Estimates, from a fitted model

For the model, Zr0.72Sc0.4Ir0.98Sb0.9 gets an ML-estimated longitudinal sound velocity of 4.72 mm/μs. Property summary for Br2 Pt1: ML-estimated longitudinal sound velocity, 2.0 km s⁻¹.